Neural-network predictions for real and hypothetical materials.

ML-DFT (r2SCAN) run on La2Hf2Zr2Sc2SiC [Amm2] finished: interband ε_2 at 3 eV = 13
ML-DFT (r2SCAN) run on Ca4PtNi intermetallic [R-3m] finished: interband ε_2 at 3 eV = 4.7
ML-DFT (r2SCAN) run on ZnNi24Ag2 intermetallic [Cmm2] finished: interband ε_2 at 3 eV = 10
ML-DFT (r2SCAN) run on Sr2Ca2AlPd [P4/nmm] finished: interband ε_2 at 3 eV = 3.6
ML-DFT (r2SCAN) run on Sc3GeSe2 [Immm] finished: interband ε_2 at 3 eV = 9
ML-DFT (r2SCAN) run on LaScRhPt [Amm2] finished: interband ε_2 at 3 eV = 15
ML-r2SCAN+rVV10 run on Sc2NiCu2 [R-3m] finished: interband ε_2 at 3 eV = 11
ML-DFT (r2SCAN) run on thorium thallium cobalt carbide Th6Tl3Co2C [P-1] finished: interband ε_2 at 3 eV = 15
ML-DFT (r2SCAN) run on Co5Pd3 intermetallic [R-3m] finished: interband ε_2 at 3 eV = 13
ML-DFT (r2SCAN) run on strontium magnesium aluminum bromide Sr2Mg3AlBr4 [P-4m2] finished: interband ε_2 at 3 eV = 4.0
ML-DFT (r2SCAN) run on ZnIn5Ge [P4/mmm] finished: interband ε_2 at 3 eV = 7.1
ML-DFT (r2SCAN) run on VFe9Zn2 intermetallic [P4/mmm] finished: interband ε_2 at 3 eV = 16
ML-DFT (r2SCAN) run on yttrium iridium gallium antimonide Y2Ir4Ga3Sb [P-4m2] finished: interband ε_2 at 3 eV = 13
ML-DFT (r2SCAN) run on ScRh2In intermetallic [Cmmm] finished: interband ε_2 at 3 eV = 13
ML-DFT (r2SCAN) run on CaNd3NiIr6Au3 [P3m1] finished: interband ε_2 at 3 eV = 14
ML-DFT (r2SCAN) run on MgZr2Cu intermetallic [P4mm] finished: interband ε_2 at 3 eV = 12
ML-DFT (r2SCAN) run on Y3AgAl3Ge2 [P-62m] finished: interband ε_2 at 3 eV = 19
ML-DFT (r2SCAN) run on SrRh3Mg2 intermetallic [Cmcm] finished: interband ε_2 at 3 eV = 10
ML-DFT (r2SCAN) run on Ni2ScTeO6 [Fm-3m] finished: interband ε_2 at 3 eV = 1.0
ML-DFT (r2SCAN) run on Y2Hf2InCu2Au [P1] finished: interband ε_2 at 3 eV = 11
ML-DFT (r2SCAN) run on BaHg2Sr2 intermetallic [P42/mnm] finished: interband ε_2 at 3 eV = 3.2
ML-DFT (r2SCAN) run on ZrNi9Zn2 [P4/mmm] finished: interband ε_2 at 3 eV = 13
ML-DFT (r2SCAN) run on Ag4In15Ga intermetallic [P4/mmm] finished: interband ε_2 at 3 eV = 4.5
ML-DFT (r2SCAN) run on LaCo3In2 intermetallic [P63/mmc] finished: interband ε_2 at 3 eV = 12